According to ML-r²SCAN, the (111) surface of KAgO3 [C2/c] has an E_vac − E_VBM of 4.84 eV.
According to ML-r²SCAN, BaScTcN4 [#11] has a valence-band hole effective mass of 3.00 m₀.